# Predictions of a model fitted to DFT for materials that may not exist

We ran ML-r2SCAN on Sr₂BiMg₂NbO₈ (Imm2) and found that its mh is 1.74 m_e.
We ran an ML model of a dielectric-dependent hybrid+SOC on the K₀.₅Ag₀.₅Ta₀.₅Nb₀.₅O₃/K₀.₅Ag₀.₅Nb₀.₇₅Sb₀.₂₅O₃ interface (substrate: Sr₀.₅Ca₀.₅HfO₃(001)) (remark: this method failed a lab check) and found that its valence-band offset (first layer minus the second layer) is 0.13 eV.